These calculated values have been blurred a little, so none is exact

ordered zinc-blende SiGe, diffusion of interstitial Br, charge state +1 / approximate r2SCAN meta-GGA (remark: At the highest saddle the closed shell isn't the lowest electronic state) / 3D migration energy barrier Em 2.22 eV